Estimates, from a fitted model

Working with Ta$_6$CoTe$_2$ (P$\bar{6}$2m, No. 189)? Remember its ML-estimated lattice parameter a is 5.547 Å.
At ambient conditions the ML-estimated a lattice parameter of Sc$_6$PdNb$_2$ [P$\bar{6}$2m, No. 189] is 8.09 angstroms.